Machine-learning estimates, not calculations

With surrogate DFT-HSE06, we obtain for Ge on Si's site next to Te on Si's site in 4H-SiC (P63mc) an association energy for E_F at the VBM (positive if bound) of -0.06 eV.
With ML-predicted DFT-HSE06, we obtain for a pair made of Mn in an interstitial position and vanadium in an interstitial position in c-silicon an association energy for (Mn(i)-vanadium(i)) (q = 0) formed from Mn(i) (q = 0) + vanadium(i) (q = 0) (positive if bound) of 1.29 eV.